Estimated by a model fitted to DFT

Task: estimate the ML-predicted r2SCAN+rVV10 result for a tetragonal FePd(001)/B2 SmRh(110) stack.
Answer: work of separation per unit area 3.29 J m-2